Estimates, from a fitted model

Columns: ML-estimated band-gap energy [eV]; ML-estimated zero-frequency dielectric constant; ML-estimated volume per atom [Å^3]; ML-estimated Debye temperature [K]
K2.94Na0.06Sb, 1.1 9.8 42.0 177
La0.9Y0.1H3, 2.0 25.0 11.06 400
HgGa0.3Cr1.7Se4, 0.69 16.8 22.5 202
tetragonal rubidium indium telluride RbInTe2 [I4/mcm, #140], 1.8 10.1 36.3 142
trigonal SnS1.75Se0.25 [P-3m1, #164], 2.0 13.9 23.2 224
Rb2ReH9, 5.5 5.7 13.66 204
Al2CuBiSe6, 1.2 16.5 24.8 203
InSb0.66P0.34, 0.34 15.8 31.0 227
zirconium copper oxide ZrCu2O4, 2.2 16.6 10.90 451
cubic cesium indium tungsten oxide CsIn0.6W1.4O6 [Fd-3m, #227], 4.3 8.5 18.56 242
KDyW3O8, 1.2 15.8 12.57 400
BaNa4(PrO3)2, 4.2 16.9 15.95 370
monoclinic CuBe0.04Zn0.96Se2O8 [P21/c, #14], 3.0 7.3 12.87 343
Ca2Co2Sn2WO11, 2.5 17.1 11.95 438
Rb2SnI3.8Br2.2, 1.6 8.6 39.9 109
CsInSe2O6, 4.6 8.7 17.23 243
Zn1.007Te0.8977Se0.0473Sb0.049, 2.0 10.6 27.9 229
KAsPbO4, 3.9 18.3 16.62 253
LiGaN2, 3.1 11.9 10.20 614
hafnium tin silver selenide Hf0.98Sn0.02Ag2Se3, 1.1 22.5 22.9 163
Yb1.9MnBi0.1Se2O2, 1.5 17.4 18.23 243
As0.5P0.5O, 3.7 7.4 17.12 237
EuB(SbS4)2, 1.7 13.0 23.7 209
Ge0.2Te0.1Pb0.8Se0.9, 0.39 148 28.5 170
cubic Sn2.9Ge0.1N4 [Fd-3m, #227], 1.7 17.0 12.79 492
Lu2Se4Sr, 2.3 13.7 26.5 222
RbGd(TeO3)2, 3.6 11.9 17.78 243
Al0.135Ga0.354Pt0.0109In0.5P, 2.0 11.9 22.8 355
cesium gold silver bromide Cs2AuAgBr6, 1.4 12.1 34.3 119
FMnO2Sb, 3.3 13.4 14.65 309
thallium tin iodide Tl3SnI5, 2.0 35.0 39.5 105
Sb4H6C3I6, 1.5 8.0 25.2 130